# Predictions of a model fitted to DFT for materials that may not exist (not simulated directly)

ML-r²SCAN gives monoclinic Al2Ni2Ba (space group P2_1/c) a bare plasma frequency ω_pl of 2.47 eV.

ML-r²SCAN predicts that trigonal Al9Zn2La3 (space group P3) has a bare plasma frequency ω_pl of 3.08 eV.

ML-r²SCAN gives Mo3CoRh3 (space group Cmcm) a bare plasma frequency ω_pl of 3.55 eV.

ML-r²SCAN gives orthorhombic In6As3Ir10W3 (space group Cmcm) a bare plasma frequency ω_pl of 2.56 eV.